# Predictions of a model fitted to DFT for known or invented materials (not calculations)

ML-r2SCAN run on CaLa3Ti4O12 (space group Pm), neutral O vacancy, O-rich finished: E_form = 6.53 eV